Estimates, from a fitted model

# ML-estimated bandgap [electron volts]; ML-estimated volume per atom [Å³/atom]
ZnCu2SnSe3.19S0.81, 1.1 22.3
La9Sr2Bi3Se22Si, 1.3 26.9
K3Na10Nd3Co4S19, 1.6 23.1
Sr0.1La3Ag0.9O6, 2.0 15.48
EuLa2Se4, 1.4 27.1
Zn0.99Cd0.01Te, 2.3 28.2
CuGeAlS4, 2.6 20.2
Eu2As2Se5, 1.3 26.6